However they are worded, all statements below give machine-learned estimates of the named method's results, not calculations or measurements. Some random noise has been added.

ML-estimated HSE06 neutral-state binding energy for La on the Si sublattice and Li at a site normally held by Si on neighbouring sites in Si: 3.18 eV.
ML-estimated HSE06 pair binding strength (energy by which the neutral pair lies below its separate neutral constituents) for orthorhombic Si2N2O with the O vacancy sitting right next to Ge occupying one Si site: 1.1 eV.
For the nearest-neighbour configuration of interstitial Sc and La on the Si sublattice in SiGe, ordered as zinc blende (the real alloy is random), we find the ML-estimated HSE06 neutral-pair binding energy (positive when the pair is more stable than its separate neutral parts) to be 2.32 eV.
If you need the defect-pair binding energy for the first-neighbour pair formed by a single F atom replacing Se and interstitial Cu in bulk 2H-WSe2 (remark: all defects neutral), ML-estimated HSE06 gives 0.28 eV.
Entry for the Ca_Ti substitutional defect with vanadium at an interstitial site as its nearest neighbour in tetragonal SrTiO3: ML-estimated HSE06 binding energy (separated minus paired, all defects neutral) = about 4.2 eV.
With exchange and correlation described by ML-estimated HSE06, the interstitial detachment energy (cost of moving the added interstitial far from the cluster, all species neutral) for one vanadium atom in an interstitial position bound to a vacant site bordered by four Te in substitutional positions in Si (Fd-3m) is 0.3 eV.
If you need the neutral complex binding energy for an interstitial Mn atom in the first coordination shell of Sb substituting for N in BN (F-43m), ML-estimated HSE06 gives 0.4 eV.
Entry for the Na_i defect at the junction of Rh2Ge (Co2Si type) and Si(001) (remark: an idealized interface): ML-estimated r2SCAN dopant segregation energy = -2.33 eV.
In the case of RhGe (MnP type) on Ge(001) with the Sn_Ge substitutional defect at the interface (remark: an idealized interface), the interfacial dopant segregation energy from ML-estimated r2SCAN is -0.4 eV.
In the case of the interface between Mg(0001) and Ti-ended Ti2GaC(0001) (211 MAX structure) containing 12.3 atoms/nm² of Mn (remark: not checked against measurements), the relaxed adhesion energy (work per area to split the interface, minimized over which surface keeps the impurity) from ML-estimated r2SCAN is about 3.0 J/m2.
Question: For the Au_i defect at an interface site in the amorphous HfSiO4/Si(001) stack (remark: an idealized interface; a learned potential made the glass), what is the interfacial segregation energy in ML-estimated r2SCAN? Answer: about -0.74 eV.
We consider a substitutional Ge atom at the Ti3Pt5/Si(111) interface (remark: an idealized interface), for which the ML-estimated r2SCAN minimum segregation energy (interface minus semiconductor interior, at the most favourable site) is about -0.4 eV.
For Al at an interstitial site at the interface that Ge(110) forms with Pt (remark: an idealized interface), we find the ML-estimated r2SCAN interface segregation energy to be -4.3 eV.
ML-estimated HSE06 binding energy for HfZrO4 (Pc) containing Sb at a site normally held by Zr and the Ti_i defect as nearest neighbours (remark: all defects neutral): about 1.9 eV.
If you need the association energy (energy released on pairing, with all species neutral) for the Zn-on-Ge substitution paired with the Mg_Ge substitutional defect at nearest-neighbour distance in SiGe (F-43m), ML-estimated HSE06 gives 0.5 eV.
Checked the ML-estimated r2SCAN+rVV10 work of separation (relaxed separated slabs minus the joined interface, per unit area, with the impurity on its preferred side) for Cr(110) on Pb-ended tetragonal perovskite-type PbTiO3(100) with N at an areal density of 6.1 nm^-2 between them (remark: this method failed a lab check: a work of adhesion's change between two substrates) and got about 1.0 J/m2.
In the case of Ru(0001) deposited over B at an areal density of 2.2 nm^-2 on zircon-type YVO4(100) (remark: not checked against measurements), the interfacial work of separation from ML-estimated r2SCAN is about 0.5 J/m².
For an extra Co atom between lattice sites placed at the Ga (α-gallium)-on-Ge(001) interface (remark: an idealized interface), the segregation energy (minimum dopant energy over interface sites minus its energy within the semiconductor) expected from ML-estimated r2SCAN is -1.6 eV.
